Machine-learning estimates, not calculations

## α-quartz SiO2, 1NN complex of the Al-on-Si substitution with Sr at a site normally held by Si
surrogate HSE06 results
remark: shallow levels aren't counted
location of ε(-2/-3) above the valence band edge: 4.8 eV

## α-Al2O3, Te_O-Na_i pair
ML-estimated HSE06 results
remark: shallow levels aren't counted
E(+3/+2) − E_VBM: 1.36 eV

## monoclinic HfO2 in P21/c, Y replacing a Hf atom next to a N atom at an interstitial site
ML-HSE06 results
remark: shallow levels aren't counted
transition level above valence band (+3/+2): 0.11 eV

## hafnon (HfSiO4), vacancy on the Hf site beside a Be atom occupying a Si site
surrogate HSE06 results
remark: shallow levels aren't counted
ε(-3/-4) above the valence band maximum: 2.56 eV

## wurtzite AlN in P63mc, C atom at an interstitial site beside As replacing a N atom
ML-estimated HSE06 results
remark: shallow levels aren't counted
position of the +4/+2 level above the VBM: 0.74 eV

## silicon, extra, interstitial N atom beside substitutional Na on the Si sublattice
surrogate HSE06 results
remark: shallow levels aren't counted
ε(0/-1) above the valence band maximum: 0.92 eV

## Hf0.5Zr0.5O2 in hafnia's polar orthorhombic form, with Hf and Zr in alternate (001) planes, Cu in place of one Hf atom paired with Ge replacing a Hf atom
estimated HSE06 results
remark: shallow levels aren't counted
-2/-3 charge-state transition energy above the VBM: 2.88 eV